Estimates, from a fitted model

For each compound: ML-estimated refractive index; ML-estimated melting temperature [kelvins]; ML-estimated atomic volume [Å³]; ML-estimated thermal conductivity [W/(m K)]
MgScAgF7 is 1.5 1108 13.1 2.43
Mg0.056Hf0.056Al0.6216Ga0.2664N is 2.2 2192 11.1 8.9
Ba3Pr2Si3O12 is 1.8 1977 14.6 1.77
Rb2TiP4S13 is 2.2 831 25 1.03
BaTa2O6 is 2.1 2168 13.7 2.54
CaCd3F8 is 1.5 1323 13.1 1.97
SrFe(SiO3)2 is 1.7 1602 12.0 3.13
Li3CeBr6 is 1.8 810 26 0.76
Rb3FeGe6N6 is 2.6 1110 18.0 3.03
Cs2Cd2S3O12 is 1.6 1050 15.9 1.30
Ca2Tl2S3O12 is 1.7 1049 14.8 1.39
Ga2AsO4(PO4) is 1.6 1166 13.1 3.90
Ag2Mg(CO3)2 is 1.8 1042 11.1 1.72
Ba2OF2 is 1.7 1647 20 2.04
Ca3Mg6B5O16F is 1.6 1745 10.5 3.31
PbBr4 is 2.3 394 36 0.55